Surrogate-model predictions for possibly hypothetical materials (not calculations).

We ran ML-r2SCAN with HSE06's shift on amorphous hafnium zirconium yttrium lanthanum oxide (Hf0.3Zr0.25Y0.24La0.21O1.775) (remark: a learned potential made the glass; this method failed a lab check) and found that its predicted Tauc gap is 5.3 eV.
When amorphous Ge19Te56Se25 is calculated with ML-r2SCAN with HSE06's shift (remark: a learned potential made the glass; this method failed a lab check), the predicted Tauc gap is 0.8 eV.
We ran ML-r2SCAN with HSE06's shift on amorphous Hf77Si23 oxynitride with 17% N (remark: a learned potential made the glass; this method failed a lab check) and found that its predicted Tauc gap is 4.3 eV.
We ran ML-r2SCAN with HSE06's shift on amorphous aluminum niobium scandium oxide (Al0.59Nb0.3Sc0.11O1.8) (remark: a learned potential made the glass; this method failed a lab check) and found that its predicted Tauc gap is 4.5 eV.
When amorphous S-Sn-Ge (23 at.% Sn and 6 at.% Ge, balance S) is calculated with ML-r2SCAN with HSE06's shift (remark: a learned potential made the glass; this method failed a lab check), the predicted Tauc gap is 1.6 eV.
We ran ML-r2SCAN with HSE06's shift on amorphous As32Sb13Ga13S42 (remark: a learned potential made the glass; this method failed a lab check) and found that its predicted Tauc gap is 1.2 eV.
We ran ML-r2SCAN with HSE06's shift on amorphous Zr-Zn-O (cation ratio Zr:Zn = 79:21) (remark: a learned potential made the glass; this method failed a lab check) and found that its predicted Tauc gap is 5.0 eV.
We ran ML-r2SCAN with HSE06's shift on amorphous La-Y-O (cation ratio La:Y = 55:45) (remark: a learned potential made the glass; this method failed a lab check) and found that its predicted Tauc gap is 5.0 eV.
When amorphous InSiON (31.2 at.% In, 9.3 at.% Si, 47.6 at.% O and 11.9 at.% N) is calculated with ML-r2SCAN with HSE06's shift (remark: a learned potential made the glass; this method failed a lab check), the predicted Tauc gap is 2.4 eV.
We ran ML-r2SCAN with HSE06's shift on amorphous Ni76Al24 oxide (remark: a learned potential made the glass; this method failed a lab check) and found that its predicted Tauc gap is 4.1 eV.
We ran ML-r2SCAN with HSE06's shift on amorphous aluminum silicon boron strontium oxide (Al0.46Si0.35B0.1Sr0.09O1.63) (remark: a learned potential made the glass; this method failed a lab check) and found that its predicted Tauc gap is 6.4 eV.
We ran ML-r2SCAN with HSE06's shift on amorphous Sb-As (24 at.% As, balance Sb) (remark: a learned potential made the glass; this method failed a lab check) and found that its predicted Tauc gap is 0.4 eV.
When amorphous silicon titanium strontium aluminum oxide (Si0.31Ti0.29Sr0.2Al0.2O1.7) is calculated with ML-r2SCAN with HSE06's shift (remark: a learned potential made the glass; this method failed a lab check), the predicted Tauc gap is 4.6 eV.
We ran ML-r2SCAN with HSE06's shift on amorphous yttrium niobium aluminum lanthanum oxide (Y0.57Nb0.2Al0.12La0.11O1.7) (remark: a learned potential made the glass; this method failed a lab check) and found that its predicted Tauc gap is 4.6 eV.
We ran ML-r2SCAN with HSE06's shift on amorphous Zr49Zn28K23 oxide (remark: a learned potential made the glass; this method failed a lab check) and found that its predicted Tauc gap is 4.8 eV.
We ran ML-r2SCAN with HSE06's shift on amorphous Se-Sb-Ge (31 at.% Sb and 8 at.% Ge, balance Se) (remark: a learned potential made the glass; this method failed a lab check) and found that its predicted Tauc gap is 1.5 eV.